According to ML-r2SCAN with HSE06 band edges, a Se-for-Sb substitution (Se_Sb) in monoclinic LaSb2 (No. 14) (remark: further charges may be stable) has an ε(+/0) − E_v of 0.1 eV.
At the ML-r2SCAN with HSE06 band edges level, a native O interstitial (O_i) in monoclinic NaClO2 (No. 15) (remark: further charges may be stable) shows an ε(+/0) − E_v of 0.8 eV.
At the ML-HSE level, a vacant F site (Va_F) in monoclinic KBe2ScF8 (No. 12) (remark: further charges may be stable) shows an ε(+/0) − E_v of 7.3 eV.
At the ML-DD-RSH-CAM level, a vacant H site (Va_H) in cotunnite-type BaH2 (remark: further charges may be stable) shows an ε(+/0) − E_v of 3.3 eV.